1. calcium hexafluorozirconate(01-12) surface (R-3): ML-r2SCAN meta-GGA surface formation energy 0.37 J/m2
2. HfMoRe2N6 (Cmcm), (021) surface: ML-r2SCAN meta-GGA surface formation energy 2.34 J/m2
3. V3Si2 (P-6m2), (11-24) surface: ML-r2SCAN meta-GGA surface formation energy 2.33 J/m2
4. AlGaSe3(02-21) surface (R3m): ML-r2SCAN+rVV10 surface formation energy 0.58 J/m2
5. Ca2P3Pt4(001) surface (I-4m2): ML-r2SCAN meta-GGA surface formation energy 1.05 J/m2
6. Y2ZrPd9 (P4/mmm), (110) surface: ML-r2SCAN meta-GGA surface formation energy 1.77 J/m2
7. Ru3Te5(0001) surface (R-3m): ML-r2SCAN meta-GGA surface formation energy 0.39 J/m2
8. Fe2MgB (I-4), (321) surface: ML-r2SCAN meta-GGA surface formation energy 1.82 J/m2